Estimates, from a fitted model

# ML-estimated static dielectric constant; ML-estimated total thermal conductivity [W/(m K)]; ML-estimated atomic volume [Å^3]
KScHgSbP = 20.2 1.4 26.6
Cmcm YClO4 = 7.2 2.9 14.48
Zr₂NiTeO₈ = 15.8 4.0 11.51
TiCeRuO₆ = 36.0 3.4 12.27
Sr₃PrTa₃O₁₂ = 30.1 1.3 13.88
Pr₁.₃₁Y₀.₆₉O₃ = 19.4 3.1 15.85
PrZrTaO₆ = 35.2 2.5 13.33
NdYO₃ = 21.9 2.5 14.72
tetragonal EuSe₄V (No. 141) = 13.8 1.4 25.0
Ag₂HClO = 10.1 0.65 15.81
KFeW₂O₈ = 9.9 2.6 16.25
copper(I) fluoride (CuF) = 7.8 2.3 13.38
LaCsSe₂ = 11.0 1.5 35.8
cubic Fe₃Cr₂Ge₃O₁₂ (No. 230) = 11.7 4.2 10.48
Y₂Fe₄S₇ = 17.3 2.3 19.25
cubic Pb₀.₇Sn₀.₃Te (No. 225) = 444 1.8 32.7
cubic BaCu₃Ti₄S₁₂ (No. 204) = 36.0 0.79 18.87
KFeMo₂O₈ = 9.4 2.7 16.38
Sb₂I₄O₁₃ = 10.5 2.6 15.37
NiZrTa₂O₈ = 26.1 2.7 11.41
Rb₅Ta₃Ag₂O₁₁ = 10.0 0.9 18.98
Sr₂MnAl₂Ge₂O₁₀ = 10.3 2.3 12.79
La₀.₉₅Nd₀.₀₅Cl₃ = 10.2 1.2 26.6
Ba2CdSe7Si2 = 10.0 0.67 28.8
PbHf₀.₃₆Pt₀.₆₄O₃ = 63 2.0 13.25
SrMnCr₂O₆ = 14.9 3.0 11.59
AgFe(MoSe₄)₂ = 13.1 1.5 22.3
Ca₅TaB₃O₁₂ = 12.0 2.2 12.33
Sr4YB3O9.9S0.1 = 10.6 1.6 13.68
Ba₅Ta₂P₂O₁₅ = 14.4 1.7 15.36
AlInO3 = 11.4 14 10.66
orthorhombic RbSr₄B₃O₉ (No. 40) = 9.0 1.7 14.33